Approximate values: calculated results with some random noise added.

Q: What is the approximate r2SCAN metastable double acceptor level (−/2−) above E_v for the H(i)-H(i) complex in beta-Si3N4? A: about 4.1 eV.
With the approximate r2SCAN+rVV10 functional, the work per unit area to rigidly separate the interface for single-layer arsenene contacted by titanium diselenide works out to about 0.45 J m⁻².
Turning to the P(Si)-Cl(C) complex in 4H-SiC, the approximate HSE06 acceptor level (0/−) below E_c amounts to 0.26 eV.
Question: For orthorhombic Pb2OClF(010) covered by cubic lead sulfide (100), what is the VBO (PbS − Pb2OClF) in approximate r2SCAN+rVV10 with HSE06 band edges? Answer: 2.56 eV.
Using approximate r2SCAN, we find that the upper-bound migration barrier for 3D percolation for Cl migration by the vacancy mechanism in Al2O3 (C2/m, θ-phase, on O's site, paired with a vacancy of O, charge +1) (remark: At the highest saddle the closed shell isn't the lowest electronic state) is 5.89 eV.
With exchange and correlation described by approximate r2SCAN+rVV10 with HSE06 band edges, the VBO (MnF2 − Si2CN4) for P42/mnm MnF2(110) on Aea2 Si2CN4(100) is 0.43 eV.
For the VBO (AlSb − In0.125Ga0.875Sb) for AlSb/In0.125Ga0.875Sb on In0.125Ga0.875Sb(001), the approximate HSE06 + spin-orbit coupling value is about -0.49 eV.
In this work, the work per unit area to rigidly separate the interface for single-layer MoSSe (Se side down) contacted by Ti3C2Cl2 at the approximate r2SCAN+rVV10 level is 0.9 J m⁻².
